Rough figures, taken from calculations and perturbed at random.

Method: approximate r2SCAN; property: ε(1−/2−) − E_v; structure: the V_Si–Liᵢ pair in alpha-quartz SiO₂ (#154) (remark: the host may rearrange around v_Si–Li_i(-1)); value: about 2.63 eV.
Density functional theory with approximate HSE06 + SOC puts the band offset VBM(first layer) − VBM(second layer) for the interface of GaSb with In₀.₀₆₂₅Ga₀.₉₃₇₅As₀.₃₁₂₅Sb₀.₆₈₇₅, (001) orientation, at the in-plane lattice constant of InAs at 0.10 eV.
The predicted segregation energy from bulk Si for indium occupying Ge or Si lattice sites at the interface of Si₀.₅Ge₀.₅ on (110)-oriented silicon (0.6×10¹⁴/cm²) (remark: the alloy is an ordered stand-in), using approximate r2SCAN, is -0.15 eV.
At the approximate HSE06 level, the E_b for neutral pair from neutral constituents (positive means attraction) for the As_N–Liᵢ pair in wurtzite GaN (#186) is 0.32 eV.
Applied to vacancy-assisted diffusion of substitutional fluorine on oxygen sites in α-quartz SiO₂ (singly positive) (remark: r2SCAN's barrier changed by +0.31 eV from the smaller supercell to the larger, so it may not be converged in the cell's size; The r2SCAN search in 72 sites also met a path whose top is at only about 4.1 eV; At the highest saddle the closed shell isn't the lowest electronic state), approximate r2SCAN gives the highest transition state energy for dopant hopping as 4.7 eV.
The approximate HSE06 number for the E_c − ε(2+/1+) of F on O's site next to a vacancy of O in HfO2 (Pca21) is 2.5 eV.
The predicted band offset CBM(film) − CBM(substrate) for P-3m1 HfS2(0001) on Cmcm MgTi2O5(001), using approximate r²SCAN+rVV10 with HSE06 band edges, is about -3.4 eV.
Based on approximate r²SCAN+rVV10 with HSE06 band edges, the band offset VBM(bottom layer) − VBM(top layer) for the 2D heterostructure HfS₂/BiTeCl (remark: this method failed a lab check: barrier for holes) is estimated at about -0.74 eV.
Next is Ta in Au at 700 K, where approximate r2SCAN puts the GB segregation free energy at about -0.26 eV.
With approximate r²SCAN+rVV10, the W_sep for Ni(001) in contact with ZnO(101̄0) (remark: this method failed a lab check: a work of adhesion's change between two substrates) is 2.18 J/m2.
Approximate HSE06 predicts the E_b for neutral pair from neutral constituents (positive means attraction) for Sb on Si's site next to interstitial Ni in diamond cubic Si (Fd-3m) to be about -0.3 eV.
Turning to the W host with Na solute at T = 850 K, the approximate r2SCAN segregation energy at the most favorable site amounts to -1.5 eV.
When substitutional Fe on the Al or Ga site at the Al₀.₂₅Ga₀.₇₅As/GaAs(001) heterointerface (1.56×10¹⁴/cm²) is treated with approximate r2SCAN, the shift of the VBO and CBO (Al₀.₂₅Ga₀.₇₅As − GaAs) is about 0.00 eV.
With approximate r2SCAN, the segregation energy from bulk Si₀.₅Ge₀.₅ for beryllium occupying Ge or Si lattice sites at the interface of Si₀.₅Ge₀.₅ on (001)-oriented silicon (0.84×10¹⁴/cm²) (remark: the alloy is an ordered stand-in) is 0.12 eV.
The 3D migration barrier for interstitial germanium diffusion in zinc-blende BAs (doubly positive) (remark: In r2SCAN a form with the displaced host atom further from the guest, or the host further rearranged, lies up to 0.7 eV below the lowest compact form), according to approximate HSE06, is about 1.8 eV.
The value we adopt for the approximate dielectric-dependent hybrid + SOC band offset VBM(first layer) − VBM(second layer) of the interface of BaHf₀.₂₅Ti₀.₇₅O₃ with LaScO₃, (001) orientation, at the in-plane lattice constant of LaScO₃ is 0.3 eV.
